Q: What does ML-r²SCAN+rVV10 with HSE06 band edges give for Ni(Al) in CdAlSbS [R3m, no. 160] (in the growth that favours it most) (remark: further charges may be stable)?
A: The defect formation energy ΔH_D,q (q = +1, E_F = E_V) is 2.78 eV.

Q: What does ML-r²SCAN give for CoBiTe [Pmn21]?
A: The R at λ = 633 nm is 55.1 %.